Output of a DFT surrogate for possibly hypothetical materials:

When the 1L-PdSe2/CoSi2(111) interface is calculated with ML-r2SCAN+rVV10, the unrelaxed separation energy per unit area is 2.07 J m⁻². When the 1L-PtTe2/Pd(111) interface is calculated with ML-r2SCAN+rVV10, the unrelaxed separation energy per unit area is 1.93 J m⁻². When the 1L-phosphorene/Mo(110) interface is calculated with ML-r2SCAN+rVV10, the unrelaxed separation energy per unit area is 4.83 J m⁻². When the 1L-PtS2/NiTe2 interface is calculated with ML-r2SCAN+rVV10, the unrelaxed separation energy per unit area is 0.30 J m⁻². We ran ML-r2SCAN+rVV10 on the 1L-Sb2Te3/Ag(100) interface and found that its unrelaxed separation energy per unit area is 0.85 J m⁻². We ran ML-r2SCAN+rVV10 on the 1L-HfSe2/MoSi2(110) interface and found that its unrelaxed separation energy per unit area is 0.74 J m⁻². We ran ML-r2SCAN+rVV10 on the 1L-WSi2N4/Ta(100) interface and found that its unrelaxed separation energy per unit area is 0.81 J m⁻². We ran ML-r2SCAN+rVV10 on the 1L-HfS2/Zr(0001) interface and found that its unrelaxed separation energy per unit area is 2.89 J m⁻². We ran ML-r2SCAN+rVV10 on the 1L-MoS2/Re(10-10) interface and found that its unrelaxed separation energy per unit area is 1.85 J m⁻². We ran ML-r2SCAN+rVV10 on the 1L-GeS/NbS2 interface and found that its unrelaxed separation energy per unit area is 0.40 J m⁻². We ran ML-r2SCAN+rVV10 on the 1L-InSe/As(01-12) interface and found that its unrelaxed separation energy per unit area is 0.28 J m⁻². We ran ML-r2SCAN+rVV10 on monolayer WSSe (Se side down) on Rh(110) and found that its unrelaxed separation energy per unit area is 1.41 J m⁻².